{"compound": "La2 O5 Sr2", "space_group": "Pbcm", "method": "ML-HSE", "refraction index": 1.92}
{"compound": "Al3 Ga1 Sb4", "space_group": "P4̄3m", "method": "ML-r2SCAN and r2SCAN+rVV10", "refraction index": 3.36}